These calculated values have been blurred a little, so none is exact

Formula	Case	Functional	Activation energy for migration (in all three dimensions) [eV]
fcc Cu	Mo_Cu-V_Cu pair	approximate r2SCAN	1.27